Compound  Symmetry  Case  Theory  Remark  Result
monoclinic K2GeSe4  P21/c, no. 14  neutral point defect Va_{Se}, Se-rich regime  ML-r2SCAN+rVV10  -  ΔE_f 0.69 eV
monoclinic KVTeO6  Cc, no. 9  -  ML-r2SCAN+U  -  m_e* 2.50 mₑ
ZrIr3/InGaP2(110) Schottky junction  -  -  ML-r2SCAN with HSE06 band edges  this method failed a lab check  barrier height Φ_Bn 0.75 eV
orthorhombic La2Ni2Al  Immm, no. 71  -  ML-r²SCAN  -  intraband plasma frequency 3.53 eV
Fm-3m SrS(100) on P63mc ZnO(11-20)  -  -  ML-r2SCAN+rVV10 with HSE06 band edges  -  barrier height for holes going from SrS to ZnO 0.73 eV
Al0.125Ga0.875Sb/In0.875Ga0.125As0.3125P0.6875 interface, (001) orientation, at the in-plane lattice constant of InAs0.875P0.125  -  -  ML-HSE06 with spin–orbit coupling  this method failed a lab check  barrier height for electrons going from Al0.125Ga0.875Sb to In0.875Ga0.125As0.3125P0.6875 -0.71 eV
melt-quenched amorphous SiO2–La2O3–P2O5 (72.6 mol% SiO2, 19.7 mol% La2O3, 7.6 mol% P2O5)  -  -  ML-r2SCAN with HSE06's shift  a learned potential made the glass; this method failed a lab check  predicted optical band gap (Tauc) 6.64 eV
triclinic RbPuGaBr6Cl  P-1, no. 2  -  ML-r2SCAN+rVV10  -  E_form -1.62 eV atom⁻¹
trigonal FeVO4  P3121, no. 152  for T = 300 K  ML-r²SCAN  -  isotopically pure lattice thermal conductivity 1.70 W m⁻¹ K⁻¹
hexagonal VMoReSe3S3  P63, no. 173  -  ML-HSE06  -  predicted E_g 1.19 eV
tetragonal Nb5PdAu4  P4/mmm, no. 123  -  ML-r²SCAN  -  bulk modulus B_0 189 GPa
cubic ScN  Fm-3m, no. 225  point defect Pt_{Sc}  ML-HSE06  further charges may be stable  (0/-) charge transition level above the VBM 0.78 eV
ZrVSi on InP(001)  -  -  ML-r²SCAN  -  interface energy -0.33 J/m2
β-AlIn0.25Ga0.75O3/β-AlGaO3 interface, (010) orientation, at the in-plane lattice constant of β-Al0.5Ga1.5O3  -  -  an ML model of a dielectric-dependent hybrid with spin–orbit coupling  this method failed a lab check  barrier height for holes going from β-AlIn0.25Ga0.75O3 to β-AlGaO3 -0.06 eV
LaPtCd2  Cmcm  -  ML-r2SCAN+rVV10  -  bulk modulus B_0 84 GPa
1L-ZrS2 supported on Hf(10-10)  -  -  ML-r2SCAN+rVV10 with HSE06 band edges  this method failed a lab check  barrier height Φ_Bn 0.64 eV
Hg0.4375Cd0.5625S/GaAs0.8125P0.1875 interface, (001) orientation, at the in-plane lattice constant of InP  -  -  ML-HSE06 with spin–orbit coupling  this method failed a lab check  barrier height for electrons going from Hg0.4375Cd0.5625S to GaAs0.8125P0.1875 0.68 eV
orthorhombic YAlSe3  Cmcm, no. 63  point defect F_{Se}  ML-HSE06  further charges may be stable  (+/0) charge transition level above the VBM 1.74 eV
tetragonal BaZn2Sn2  I4/mmm, no. 139  -  ML-r²SCAN  -  E_form -0.43 eV atom⁻¹
Ca3Ni2Ge5  Fd-3m  (211) surface  ML-r²SCAN  -  electron work function 3.45 eV
melt-quenched amorphous Si0.66Sr0.28Al0.06O0.99N0.47  -  -  an ML model of a learned potential  -  density ρ 3.23 g cm⁻³
Zn8Cd8Te7S9  P3m1  -  ML-r2SCAN+rVV10  -  bulk modulus B_0 57 GPa
KN3(100) with a CuGaTe2(110) overlayer  -  -  ML-r2SCAN+rVV10  this method failed a lab check  work of separation 0.41 J/m2
Cs2NaScCl6  Fm-3m  -  ML-r2SCAN+rVV10  -  predicted E_g 4.47 eV